Learned estimates of DFT results

rhombohedral TeO$_{2}$(11$\bar{2}$0) surface [R$\bar{3}$, #148]; ML-r²SCAN; ionization energy 6.0 eV
triclinic K$_{4}$Ga$_{2}$Se$_{5}$ [P$\bar{1}$, #2]; ML-r2SCAN+rVV10; formation energy -1.2 eV per atom
amorphous Si78Al17B5 oxynitride with 50% N; ML-r2SCAN+rVV10 (remark: a learned potential made the glass); formation energy -1.9 eV/atom
NiS(10$\bar{1}$1) (R3m)/Ba$_{3}$P$_{2}$O$_{8}$(0001) (R$\bar{3}$m); ML-r2SCAN+rVV10 with HSE06 band edges (remark: this method failed a lab check); electron barrier 5.6 eV
Li4AgF5 [P-1]; ML-HSE; estimated band gap 4.4 eV
tetragonal Ta$_{2}$InGe$_{2}$Rh [P$\bar{4}$2m, #111], neutral Rh monovacancy, Rh-rich chemical potentials; ML-r²SCAN; formation energy 2.2 eV
InTaN2 [I-42d], at 300 K; ML-r²SCAN; isotopically pure lattice thermal conductivity 6 W/(m K)
tetragonal Cs$_{2}$Cd$_{6}$S$_{7}$ [P4$_{2}$nm, #102]; ML-r2SCAN+rVV10; shear modulus 14 GPa
tetragonal MgHgIn$_{2}$ [P4/mmm, #123], Hg_In + In_Hg antisite pair, charge: 0; ML-r²SCAN; energy to exchange two nearby atoms 0.0 eV
C12H13NO2 [P21], (10-2) surface, from the bulk band edges; ML-r²SCAN; ionization energy 5.5 eV
triclinic Ba$_{7}$H$_{8}$CuIN$_{2}$O(01$\bar{1}$) surface [P$\bar{1}$, #2], from the bulk band edges; ML-HSE; ionization energy 3.4 eV
TaB$_{2}$(10$\bar{1}$1) (P6/mmm)/FeGa$_{3}$(101) (P4$_{2}$/mnm); ML-r2SCAN+rVV10 with HSE06 band edges (remark: this method failed a lab check); electron barrier 0.3 eV
Lu2MoAsSe2S2 [Pmc21], S vacancy; ML-r2SCAN with HSE06 band edges (remark: further charges may be stable); transition level above valence band (+1/0) 0.7 eV
amorphous SiO$_{2}$-Y$_{2}$O$_{3}$-TiO$_{2}$ (molar ratio 68.4:29:2.6); ML-r²SCAN (remark: a learned potential made the glass); formation energy -3.3 eV/atom
MnP2O7 [P-1]; ML-r²SCAN; shear modulus 54 GPa
orthorhombic Cu$_{3}$SeBr$_{2}$ [Imm2, #44]; ML-r²SCAN; bulk modulus 52 GPa
orthorhombic MoCrNi$_{6}$(010) surface [Fmmm, #69]; ML-r²SCAN; work function 4.8 eV
tetragonal Ca$_{3}$Ga$_{2}$SbP$_{3}$ [I$\bar{4}$2d, #122]; ML-r²SCAN; electronic permittivity by r2SCAN 10
orthorhombic BaMg$_{2}$Al$_{3}$ [Cmcm, #63]; ML-r²SCAN; formation energy -0.2 eV per atom
Th4Mg5Be5Si6N20 [P-4b2]; ML-r²SCAN; shear modulus 113 GPa
orthorhombic Dy$_{3}$Cu$_{2}$Al$_{3}$(001) surface [Cmcm, #63]; ML-r²SCAN; surface energy 1.3 J/m²
orthorhombic B$_{3}$SbP$_{6}$N$_{12}$ [Cmc2$_{1}$, #36]; ML-r²SCAN; mean lattice thermal conductivity with one isotope of each element at 300 K by the Boltzmann equation in r2SCAN 20 W/(m K)
trigonal Hf$_{2}$(SiN$_{2}$)N$_{2}$ [P$\bar{3}$m1, #164]; ML-HSE; estimated band gap 2.4 eV
Fm-3m Ag(100) on P63/mmc BN(0001); ML-r2SCAN+rVV10 with HSE06 band edges (remark: this method failed a lab check); electron barrier 2.3 eV